Estimates for ideal, clean interfaces

Formula; Theory; Remark; Work of separation W_sep [J m-2]
Pm-3n Nb3Au(100) on Cmcm HfSi2(010); surrogate r²SCAN+rVV10; -; 4.46
SrPd2(111) (Fd-3m) on a holmium(0001) (P6_3/mmc) substrate; surrogate r²SCAN+rVV10; -; 2.6
molybdenum monocarbide (10-10) (P-6m2) on a TiPtGe(100) (F-43m) substrate; surrogate r²SCAN+rVV10; this method failed a lab check: work of separation; 3.6
lanthanum fluorosulfide (001) (P4/nmm) on a hafnium silicate (110) (I4_1/amd) substrate; surrogate r²SCAN+rVV10; -; 0.61
NbPd3(001) (I4/mmm) on an InGaN2(010) (Pmc2_1) [wurtzite (10-10)] substrate; surrogate r²SCAN+rVV10; this method failed a lab check: work of separation; 3.27
chromium disilicide (10-10) (P6_222) on a BaCu2Se2(001) (Pnma) substrate; surrogate r²SCAN+rVV10; -; 2.68
titanium nickel tin (110) (F-43m) on a LaSb5O12(10-14) (R-3m) substrate; surrogate r²SCAN+rVV10; -; 2.69
zinc(0001) bonded to ruthenium diboride-type osmium diboride (210); surrogate r²SCAN+rVV10; this method has passed no lab check, and failed one on pairs that react; 2.1
TaNi2(001) (I4/mmm) on a LaZn5(10-10) (P6/mmm) substrate; surrogate r²SCAN+rVV10; -; 3.51
P63/mmc WS2(0001) on P63mc InN(11-20); surrogate r²SCAN+rVV10; -; 0.42
pentatungsten trisilicide (110) (I4/mcm) on a magnesium diboride (10-10) (P6/mmm) substrate; surrogate r²SCAN+rVV10; -; 5.2
Ti3AlN(100) (Pm-3m) on a cadmium sulfide (100) (F-43m) substrate; surrogate r²SCAN+rVV10; this method failed a lab check: work of separation; 2.42